Approximate values from a learned model for materials that may not exist (not first-principles results)

Substitutional Si on the B site in NaB₃ [P4/mbm] was studied in an ML model of the study of a defect (r2SCAN, against HSE06's band edges) (remark: further charges may be stable), where its defect formation energy at mid-gap under the most favorable growth conditions equals 2.22 eV. the PtSO₅(103) surface [P4₂/m] was studied in ML-r²SCAN, where its surface energy σ equals 0.60 J m-2. Within ML-r²SCAN, amorphous Ni69Pt19B12 (remark: a learned potential made the glass) is found to have a formation energy relative to the pure elements of 0.01 eV/atom. Substitutional Co on the In site in CuIn₂PS₂ [I4̄m2] was studied in ML-r2SCAN with HSE06 band edges (remark: further charges may be stable), where its charge-state transition level (0/−1) referenced to the VBM equals 0.45 eV. a-Bi₀.₉₅Hf₀.₀₅O₀.₁₁₆N₀.₉₃₉ was studied in ML-r2SCAN+rVV10 (remark: a learned potential made the glass), where its density equals 8.00 g/cm^3. Sb(0001) on BN(0001) (layered boron nitride structure) was studied in ML-r2SCAN+rVV10 with HSE06 band edges, where its barrier height ΦBn equals 3.21 eV. Within ML-r²SCAN, the Y₆NbAl₆Ga₄Cu(101̄0) surface [P6̄2m] is found to have an energy of oxygen adsorption with the regularized-restored SCAN (r²SCAN) functional of -2.91 eV. the yttrium fluoride (111)/lanthanum (111) interface was studied in ML-r2SCAN+rVV10 with HSE06 band edges, where its barrier height ΦBn equals 2.67 eV. AcFeF₆ [R3̄] was studied in ML-r2SCAN+U and HSE06, where its clamped-ion dielectric permittivity ε(∞) equals 2.39. Within an ML model of a learned potential, a-Si₃₉Te₄₃Se₁₈ is found to have a density of 3.82 g/cm^3. Within ML-GGA-PBEsol, the (010) surface of Ti2Ta2NbB6 [Cmmm] is found to have a surface energy σ of 3.54 J m-2. a PtSn₂/aluminum nitride (0001) stack was studied in ML-r2SCAN with HSE06 band edges (remark: this method failed a lab check), where its barrier height ΦBn equals 2.57 eV. Within ML-HSE, MgSc2SiAs4 [I-4] is found to have an enthalpy of formation of -0.72 eV/atom. amorphous SiO₂/HfO₂ with a mixed-oxide dipole layer (75% Mg, 25% Al) was studied in ML-r²SCAN (remark: a learned potential made the glass; this method failed a lab check; the HfO2 is largely crystalline), where its Vth change equals -0.254 V. the Au₂InGe(001) surface [Pmmn] was studied in ML-LDA, where its work function Φ equals 4.63 eV. Within ML-r2SCAN+U, NaAlGe₂O₆ [R32] is found to have a modulus of elasticity in shear of 60 GPa.